Surrogate-model predictions

Crystal & Method & Remark & Result \\
\hline
L12 Ni$_{3}$Si(111) covered by cubic TiRu(111) & surrogate r2SCAN+rVV10 & - & ideal work of separation (W$_{sep}$) 4.28 J/m² \\
cubic MgS(100) covered by tetragonal TiAl$_{3}$(112) & surrogate r2SCAN+rVV10 & this method failed a lab check: work of separation & ideal work of separation (W$_{sep}$) 0.93 J/m² \\
hexagonal TaS$_{2}$(0001) covered by bcc Li(110) & surrogate r2SCAN+rVV10 & - & ideal work of separation (W$_{sep}$) 2.56 J/m² \\
Cu(001) on top of C54-structured TiSi$_{2}$(010) & surrogate r2SCAN+rVV10 & this method has passed no lab check, and failed one on pairs that react & separation work 3.31 J/m² \\
monoclinic MgWO$_{4}$(110) covered by monoclinic TaSe$_{3}$(001) & surrogate r2SCAN+rVV10 & this method failed a lab check: work of separation & ideal work of separation (W$_{sep}$) 0.38 J/m² \\
cubic ZnGa$_{2}$O$_{4}$(100) covered by cubic TiIr$_{3}$(100) & surrogate r2SCAN+rVV10 & this method failed a lab check: work of separation & ideal work of separation (W$_{sep}$) 2.81 J/m² \\
rutile IrO$_{2}$(101) covered by C15 NdPt$_{2}$(110) & surrogate r2SCAN+rVV10 & - & ideal work of separation (W$_{sep}$) 3.49 J/m² \\
Ni(111) on top of polar orthorhombic hafnia-structured HfO$_{2}$(100) & surrogate r2SCAN+rVV10 & this method failed a lab check: a work of adhesion's change between two substrates & separation work 1.48 J/m² \\
orthorhombic Fe$_{3}$Al$_{2}$Si$_{4}$(021) covered by CsCl-type PrCd(110) & surrogate r2SCAN+rVV10 & - & ideal work of separation (W$_{sep}$) 2.63 J/m² \\
spinel Mg$_{2}$GeO$_{4}$(110) covered by monoclinic Pt$_{3}$Si(10-1) & surrogate r2SCAN+rVV10 & this method failed a lab check: work of separation & ideal work of separation (W$_{sep}$) 2.03 J/m² \\
P4/mmm MnGa(001) on R-3m Ba3V2O8(01-15) & surrogate r2SCAN+rVV10 & this method failed a lab check: work of separation & ideal work of separation (W$_{sep}$) 1.3 J/m² \\
Pm-3m NbRh3(110) on R-3m AgScO2(01-12) & surrogate r2SCAN+rVV10 & this method failed a lab check: work of separation & ideal work of separation (W$_{sep}$) 2.08 J/m² \\
Pm-3n Nb3Au(100) on Pm-3m YMg(100) & surrogate r2SCAN+rVV10 & - & ideal work of separation (W$_{sep}$) 3.07 J/m² \\
half-Heusler ZrCoBi(100) covered by α-MoB(001) & surrogate r2SCAN+rVV10 & this method failed a lab check: work of separation & ideal work of separation (W$_{sep}$) 3.05 J/m² \\
cubic CaS(100) covered by tetragonal BaNb$_{4}$O$_{6}$(100) & surrogate r2SCAN+rVV10 & this method failed a lab check: work of separation & ideal work of separation (W$_{sep}$) 1.25 J/m² \\
cubic Li$_{2}$S(110) covered by tetragonal TiSb$_{2}$(101) & surrogate r2SCAN+rVV10 & this method failed a lab check: work of separation & ideal work of separation (W$_{sep}$) 0.75 J/m² \\
413 MAX phase AlTi$_{4}$N$_{3}$(0001) covered by tetragonal ZrS(001) & surrogate r2SCAN+rVV10 & - & ideal work of separation (W$_{sep}$) 2.98 J/m² \\
cubic RhSi(110) covered by cubic PtSn$_{2}$(110) & surrogate r2SCAN+rVV10 & - & ideal work of separation (W$_{sep}$) 2.13 J/m² \\
Mo(110) on top of Al-terminated Ti$_{2}$AlN(0001) & surrogate r2SCAN+rVV10 & this method has passed no lab check, and failed one on pairs that react & separation work 4.63 J/m² \\
cubic K$_{2}$O(110) covered by skutterudite CoSb$_{3}$(110) & surrogate r2SCAN+rVV10 & - & ideal work of separation (W$_{sep}$) 1.45 J/m² \\
C15 PrMg$_{2}$(111) covered by hexagonal NbSi$_{2}$(0001) & surrogate r2SCAN+rVV10 & - & ideal work of separation (W$_{sep}$) 2.59 J/m² \\
orthorhombic SiS$_{2}$(010) covered by L12 ScRh$_{3}$(100) & surrogate r2SCAN+rVV10 & this method failed a lab check: work of separation & ideal work of separation (W$_{sep}$) 2.43 J/m² \\
tetragonal BaZrN$_{2}$(001) covered by tetragonal BiOI(001) & surrogate r2SCAN+rVV10 & - & ideal work of separation (W$_{sep}$) 0.61 J/m² \\
P42/mnm TaO2(100) on Pnnm Pd2B(010) & surrogate r2SCAN+rVV10 & - & ideal work of separation (W$_{sep}$) 1.01 J/m² \\